Machine-learning estimates, not calculations

ML-predicted r2SCAN+rVV10 gives a cubic Ir(110)/cubic UO3(100) junction (remark: this method failed a lab check: work of separation) a work of separation W_sep of 1.41 J m-2.
ML-predicted r2SCAN+rVV10 predicts that an orthorhombic AgCd2GaS4(100)/cubic Mg3NF3(100) junction has a work of separation W_sep of 0.62 J m-2.
ML-predicted r2SCAN+rVV10 gives a cubic LaPt2(110)/cubic CeO2(110) junction (remark: this method failed a lab check: work of separation) a work of separation W_sep of 2.33 J m-2.
ML-predicted r2SCAN+rVV10 predicts that an orthorhombic NiSb2(101)/orthorhombic BaZnOS(110) junction (remark: this method failed a lab check: work of separation) has a work of separation W_sep of 1.09 J m-2.
ML-predicted r2SCAN+rVV10 gives P42/mmc PtS(112) on Cmc21 Zn2PN3(100) a work of separation W_sep of 0.96 J m-2.
ML-predicted r2SCAN+rVV10 predicts that an orthorhombic Mg2PN3(100)/tetragonal Cu2CdSiTe4(110) junction has a work of separation W_sep of 0.66 J m-2.
ML-predicted r2SCAN+rVV10 gives I4/mcm Fe2B(001) on Fm-3m SrTe(100) (remark: this method failed a lab check: work of separation) a work of separation W_sep of 1.27 J m-2.
ML-predicted r2SCAN+rVV10 gives a hexagonal AlTi4N3(0001)/orthorhombic TlI(010) junction (remark: this method failed a lab check: work of separation) a work of separation W_sep of 1.3 J m-2.